Predictions of a model fitted to DFT for materials that may not exist (not first-principles results):

When Gd₃ScO₆ [Cmc2₁] is calculated with ML-hybrid DFT (HSE06), the predicted Eg is 5.37 eV. When RbRuCl₆ [R-3m] is calculated with ML-r²SCAN+rVV10, the hole effective mass mh* is 2.25 m_0. When B₇AsO₁₂ [P2₁/c] is calculated with ML-hybrid DFT (HSE06), the predicted Eg is 6.83 eV. When diamond (100) covered by ZrRh₃ is calculated with ML-r²SCAN with HSE06 band edges (remark: this method failed a lab check), the Schottky barrier to the conduction band is 4.29 eV. We ran ML-r²SCAN+rVV10 on the (100) surface of Rb₂KTlCl₄ [P2/m] and found that its surface energy is 0.23 J m⁻². When ZnO (000-1) covered by YS is calculated with ML-r²SCAN with HSE06 band edges (remark: this method failed a lab check), the Schottky barrier to the conduction band is 0.14 eV. We ran ML-r²SCAN+U on NpTiF₇ [P2₁] and found that its hole effective mass mh* is 26.4 m_0. We ran ML-r²SCAN+rVV10 on amorphous In40Sn31Zn18Hf11 oxide (remark: a learned potential made the glass) and found that its modulus of elasticity in tension is 116 GPa.